Estimates, from a fitted model

For each compound: ML-estimated heat conductivity [W/(m K)]; ML-estimated maximum zone-centre phonon frequency [cm⁻¹]; ML-estimated rigidity modulus [GPa]; ML-estimated atomic volume Ω [Å³ per atom]; ML-estimated Knoop hardness [GPa]
Ba₅In₄Se₄O₇ | 2.03 530 31.7 21.7 3.5
Ba₂Br₂H₃K | 1.55 920 14.2 25.0 1.3
aluminum thallium silver fluoride (AlTl₂Ag₃F₈) | 0.50 550 17.6 15.35 1.7
AgBiTeO | 0.61 370 21.4 21.3 1.1
SeF₄ | 1.28 760 7.0 15.68 1.1
AlOTe₃ | 1.47 620 16.5 26.5 2.1
cerium iron sulfide (CeFeS₃) | 1.98 360 33.8 20.1 2.8
Mn₀.₉₇Fe₀.₀₂Mg₀.₀₀₅N₀.₀₂C₀.₉₈O₃ | 4.55 1500 45.4 10.34 2.5
zirconium titanium cobalt antimonide (Zr₀.₆₆Ti₀.₃₄CoSb) | 12.3 270 79 18.02 7.6
SrMg₀.₈Ga₁.₂ intermetallic | 14.4 230 20.2 28.1 2.7
Zr₆Ti₃Te₃SO₂₄ | 1.68 970 44.6 13.89 6.6
sodium copper bromide (NaCuBr₃) | 0.81 250 6.4 26.5 0.75
YAs₂Te | 2.68 240 37.8 24.1 3.5
hexagonal vanadium germanide (VGe₂) (P6₂22) | 10.9 280 109 14.87 7.1
samarium nickel arsenide (Sm₂Ni₁₂As₇) | 4.23 290 61 13.95 6.1
magnesium indium gallium selenide (MgInGaSe₄) | 1.79 300 17.6 26.5 2.4
erbium nickel antimonide (Er₃Ni₃Sb₄) | 3.23 220 51 20.3 5.3
sodium copper ruthenium oxide (NaCu₃Ru₂O₆) | 3.61 670 41.1 11.07 6.6
In2Au3F15 | 1.52 620 12.1 14.81 2.0
Si₃NiAs₄ | 7.3 430 45.6 19.53 6.5
lanthanum zinc tin oxide (La₂ZnSnO₆) | 3.22 660 63 13.05 7.5
Ag2ZrWO6 | 1.23 850 36.8 12.85 4.8
calcium strontium fluoride (Ca₀.₂₉Sr₀.₇₁F₂) | 3.67 350 36.1 15.36 1.7
strontium bismuth sulfide (Sr₃Bi₄S₉) | 0.86 260 25.4 26.0 1.3